According to ML-r2SCAN+rVV10 with HSE06 band edges, the CaO(100)/DyNiSb(110) heterojunction (remark: 4f levels left out) has a conduction offset (film less substrate) of 1.51 eV.